Machine-learning estimates, not calculations

We ran estimated HSE06 on the nearest-neighbour configuration of Mn substituting for Ga and a single Ti atom replacing Zn in crystalline InGaZnO4, with Ga and Zn ordered in rows and found that its binding energy in the neutral charge state is 0.13 eV. We ran ML-estimated HSE06 on interstitial Be next to interstitial N in wurtzite GaN (P63mc) (remark: shallow levels aren't counted) and found that its transition level above valence band (+3/+2) is 0.14 eV. We ran surrogate HSE06 on one Cl atom in an interstitial position with Fe occupying one Si site as its nearest neighbour in zircon-type ZrSiO4 (remark: shallow levels aren't counted) and found that its transition level above valence band (-2/-3) is 5.27 eV. We ran ML-HSE06 on the F_i defect as a nearest neighbour of Sn occupying one Zr site in monoclinic ZrO2 (P21/c) and found that its E_B (neutral) is 0.06 eV. When the Lu_Hf-K_i complex in monoclinic HfO2 (P21/c) is calculated with surrogate HSE06, the pair binding energy at total charge -2 is 0.05 eV. When a pair made of fluorine in an interstitial position and vanadium in an interstitial position in alpha-quartz SiO2 is calculated with ML-predicted HSE06 (remark: shallow levels aren't counted), the trap depth Ec − Et (+1/0) is 3.3 eV. We ran ML-HSE06 on a nearest-neighbor pair of a missing hafnium atom and a hafnium vacancy in HfZrO4 (Pc) (an ordered alloy) and found that its binding energy of the pair in charge state -2 is 1.42 eV. We ran surrogate HSE06 on Li at an interstitial site adjacent to a single P atom replacing Ge in diamond-cubic Ge and found that its complex binding energy with E_F at mid-gap is -0.38 eV. When B atom at an interstitial site [+3] in YF3 (orthorhombic) is calculated with estimated r2SCAN, the migration barrier is 1.23 eV. We ran ML-estimated HSE06 on an extra, interstitial Na atom beside a vacancy on the Al site in α-Al2O3 (R-3c) (remark: shallow levels aren't counted) and found that its energy of the +3/+2 transition above the valence band top is 0.13 eV. When the C_Se-Cl_Se complex in 2H-WSe2 (P63/mmc) is calculated with ML-estimated HSE06 (remark: shallow levels aren't counted), the position of the 0/-1 level above the VBM is 0.76 eV. When a cadmium atom occupying a scandium site paired with a hydrogen interstitial in cubic Sc2O3 is calculated with ML-predicted HSE06 (remark: shallow levels aren't counted), the position of the +1/0 level above the VBM is 0.71 eV.